Estimates, from a fitted model

# ML-estimated band gap energy [electron volts]; ML-estimated melting point [K]; ML-estimated bulk modulus B [GPa]; ML-estimated shear modulus [GPa]; ML-estimated dielectric constant
CsVMnO4, 2.13, 1340, 42, 20.2, 9
FeCu3Se3, 0.48, 1006, 58, 23.3, 14
NdBiSeSO, 0.57, 1403, 67, 31.5, 64
Ba0.05O6.5Pb1.95SbSn, 3.10, 1491, 110, 50, 74
Zn1.8O0.2NCl, 3.08, 1211, 70, 30.3, 9
Al0.9Ga0.1As0.1Sb0.9 (#216), 1.44, 1189, 58, 31.4, 12
Na0.97As0.03YS2, 3.70, 1818, 49, 31.4, 12
MgCu2SO6, 3.05, 1261, 65, 35.3, 7.2
Li0.6Mg0.5Ge1.4Ga0.5N3, 3.82, 1715, 140, 86, 10
Zn0.85S0.93Ga0.07P0.15, 2.78, 1562, 67, 32.0, 9
Cu1.6Ag0.4SnTeSe2, 0.62, 900, 55, 18.6, 15
LuBr3, 5.25, 1227, 18, 9.2, 6.7
Ba0.75Sr0.25PbO3, 1.71, 1600, 120, 55, 29
Sm0.5Nd1.5O3, 4.64, 2437, 140, 55, 22
Sr2LuSbS6, 1.76, 1352, 54, 26.9, 20
Pd0.75S0.25O (#186), 1.30, 1143, 79, 26.9, 9
La1.4Bi0.6S3, 1.44, 1642, 62, 32.0, 37
Ge3P2S8, 2.77, 807, 16, 11.3, 9
BaTi2ZnO6 (#148), 3.39, 1633, 120, 58, 33
Nd(HoS2)3, 2.31, 1912, 79, 36.5, 18
Al1.92Ga0.08S3, 3.81, 1314, 90, 45.6, 13
NaInS1.09Se0.91 (#166), 2.59, 1198, 47, 26.2, 14
KGaSe3, 2.09, 836, 20, 10.7, 10
Rb2SbO3F, 3.85, 1179, 48, 23.2, 10